Predictions of a model fitted to DFT for real and hypothetical materials (not simulated directly).

formula & symmetry & system & theory & remark & result \\
\hline
SiGe (Ge content 71.875%)/Si0.84375Ge0.0625Sn0.09375 grown on Si0.4375Ge0.5625(001) & - & - & ML-HSE06 + spin-orbit coupling & this method failed a lab check & conduction band discontinuity ΔE_c (positive if higher in Si0.84375Ge0.0625Sn0.09375) -0.34 eV \\
Cs4VCrSnCl12 & P312 & - & ML-r2SCAN+U+rVV10 & - & conduction-band effective mass 8.1 m0 \\
Li2BaNb2O7 & I4/mmm & - & ML-r2SCAN meta-GGA & - & conduction-band effective mass 0.50 m0 \\
bismuth(01-12)/indium niobate (110) stack & - & - & ML-r2SCAN+rVV10 & this method failed a lab check & work per unit area to separate the interface into two free surfaces 0.49 J m-2 \\
Mg3Zr3Sb2N2(10-14) surface & R-3c & - & ML-BEEF-vdW, on RPBE's structures & - & BEEF-vdW-computed energy of adsorption for CO -1.60 eV \\
crystalline Lu3Be on a-HfSiO4 & - & - & ML-r2SCAN meta-GGA & a learned potential made the glass & unrelaxed work of separation 3.72 J m-2 \\
CaZn2S4(111) surface & Pmna & from the bulk band edges & ML-HSE06 hybrid DFT & - & E_vac − E_VBM 5.75 eV \\
CaLaGe2 & Amm2 & - & ML-r2SCAN meta-GGA & - & predicted band-gap energy 0.00 eV \\
AuIn2 on aluminum nitride (10-10) & - & - & ML-r2SCAN meta-GGA & - & interface energy 2.10 J m-2 \\
RhNb2(100) surface & P21/c & - & an ML model of the study of adsorption in HSE06+D4 (starting from r2SCAN's structures) & - & hydrogen adsorption energy E_ads at the HSE06-D4 level -0.97 eV \\
amorphous Sb26Ge19Si9As46 & - & - & an ML model of a learned potential & - & dens. 5.02 g/cm^3 \\
Rb2NiCl5 & P4/mmm & - & ML-r2SCANh & - & predicted band-gap energy 1.47 eV \\
a-Nb2Ti2O9/gallium nitride interface & - & - & ML-r2SCAN with hybrid band edges & a learned potential made the glass; this method failed a lab check & electron tunneling barrier 0.71 eV \\
zinc gallate (001) with a ruthenium(0001) overlayer & - & - & ML-r2SCAN+rVV10 with HSE06 band edges & - & Φ_Bn 1.16 eV \\
ZrTaN3 & Pnma & vanadium-for-zirconium substitution & an ML model of the study of a defect (r2SCAN, against HSE06's band edges) & further charges may be stable & E_form (mid-gap Fermi level, growth conditions favoring the defect) 1.79 eV \\
aluminum arsenide (110)/potassium trisulfide (010) junction & - & - & ML-r2SCAN+rVV10 with HSE06 band edges & - & valence band discontinuity ΔE_v (positive if higher in AlAs) 0.45 eV \\
Mg2AuInO4 & P2/m & - & ML-HSE06 hybrid DFT & - & predicted band-gap energy 1.88 eV \\
amorphous SiO2/HfO2 with an oxide layer of Pa, at 10.9×10¹⁴ cations/cm² & - & - & ML-r2SCAN meta-GGA & a learned potential made the glass; this method failed a lab check; the HfO2 is largely crystalline & shift in threshold voltage -0.213 V \\
monolayer Bi2Se3 on ZrC(100) & - & - & ML-r2SCAN+rVV10 with HSE06 band edges & this method failed a lab check & Φ_Bn -0.85 eV \\
ML bismuth oxybromide/PtTe interface & - & - & ML-r2SCAN+rVV10 with HSE06 band edges & this method failed a lab check & Φ_Bn -0.04 eV \\
Mg2Si3Se8 & P-4 & - & ML-r2SCAN meta-GGA & - & predicted band-gap energy 2.68 eV \\
TiNb21Al7 & I422 & - & ML-r2SCAN meta-GGA & - & free-carrier plasma frequency 2.65 eV \\
B9Cu2N9(0001) surface & R3m & - & ML-r2SCAN meta-GGA & - & E_surf 0.68 J m-2 \\
YGa2Te2Rh2Br7 & P4 & - & ML-r2SCAN+rVV10 & - & hole mass 2.42 m0 \\
Mg9Zn9Cu2Bi4 & P4/mmm & - & ML-DFT-LDA & - & bulk modulus K 60 GPa \\
WIr3 on Ge(111) & - & - & ML-r2SCAN meta-GGA & - & interface energy 1.09 J m-2 \\
Ra5N3 & R-3m & - & ML-r2SCAN meta-GGA & - & room-temperature resistivity 113 micro-ohm cm \\
CuIn5S8 & P-42m & interstitial S & ML-HSE06 hybrid DFT & further charges may be stable & trap level E_t − E_v (+/0) 0.49 eV \\
Cs2W3As3(11-20) surface & P-6m2 & - & ML-RPBE & - & RPBE adsorption energy of N 0.34 eV \\
CaAu5Si2 & Immm & - & ML-r2SCAN meta-GGA & - & E_form -0.32 eV/atom \\
Si7H8BiBr3S & P21/c & - & ML-HSE06 hybrid DFT & - & predicted band-gap energy 2.97 eV \\
niobium monoxide (100)/silica(100) [I-42d] stack, coincidence cell 2 & - & - & ML-r2SCAN+rVV10 & this method failed a lab check & work per unit area to separate the interface into two free surfaces 2.93 J m-2 \\